Surrogate-model predictions

monoclinic HfO₂, vanadium at an interstitial site complexed with an O self-interstitial; ML-predicted HSE (remark: shallow levels aren't counted); (0/1−) level relative to the valence band maximum: 3.87 eV
diamond cubic Si, Ag_Si substitution paired with ruthenium at a silicon site; ML-predicted HSE06 (remark: shallow levels aren't counted); transition level above valence band (+1/0): 0.38 eV
wurtzite GaN in P63mc, C substituting for Ga paired with substitutional Sb on the Ga sublattice; surrogate HSE06 (remark: shallow levels aren't counted); thermodynamic +2/+1 level above the valence band: 2.57 eV
3C-SiC, Cu atom at an interstitial site carrying total charge +2; surrogate r2SCAN; kinetic barrier to long-range diffusion: 1.87 eV
α-Al2O3 in R-3c, In_Al-H_i complex; ML-HSE06; energy lowering upon pairing, In_Al(0) + H_i(+1) → In_Al–H_i(+1): 0.15 eV
monoclinic ZrO2 in P21/c, N_O substitution next to substitutional tungsten on the zirconium sublattice; surrogate HSE06 (remark: shallow levels aren't counted); energy of the -1/-2 transition above the valence band top: 5.07 eV